Output of a DFT surrogate for materials that may not exist (not calculations).

LiMnTe2 (lithium manganese telluride) [Pbcn, no. 60] by ML-r2SCAN → resistivity ρ at 300 K 82 micro-ohm cm
amorphous As30Ge17Ga4Se49 by ML-r2SCAN+D3 (remark: a learned potential made the glass) → formation energy -0.1 eV per atom